Estimates for ideal, clean interfaces

With ML-estimated r²SCAN+rVV10, we obtain for Fm-3m Pt(100) on Pm-3n V3Si(110) an interfacial work of separation of 6.22 J m-2.
With ML-estimated r²SCAN+rVV10, we obtain for a film of orthorhombic GeSe(100) on trigonal SnSe₂(0001) an interfacial work of separation of 0.34 J m-2.
Calculations on Cmcm ZrSi2(010) on Pnma InSbS3(001) with ML-estimated r²SCAN+rVV10 (remark: this method failed a lab check: work of separation) yield an interfacial work of separation of 2.01 J m-2.
Calculations on a film of tetragonal TiAlN₂(001) [rock salt (100)] on tetragonal Ga₂AsP(001) [zincblende (100)] with ML-estimated r²SCAN+rVV10 (remark: this method failed a lab check: work of separation) yield an interfacial work of separation of 1.34 J m-2.
Calculations on P63mc Ru7B3(0001) on R-3m Bi2Te2S(0001) with ML-estimated r²SCAN+rVV10 (remark: this method failed a lab check: work of separation) yield an interfacial work of separation of 2.02 J m-2.
Calculations on a film of hexagonal LaSeF(101̄0) on chalcopyrite MgGeAs₂(001) with ML-estimated r²SCAN+rVV10 yield an interfacial work of separation of 0.79 J m-2.
Calculations on a film of hexagonal WS₂(0001) on hexagonal SrAgP(0001) with ML-estimated r²SCAN+rVV10 yield an interfacial work of separation of 0.8 J m-2.
With ML-estimated r²SCAN+rVV10, we obtain for a film of tetragonal Sn(100) on trigonal CaMg₂As₂(101̄1) (remark: this method failed a lab check: work of separation) an interfacial work of separation of 0.62 J m-2.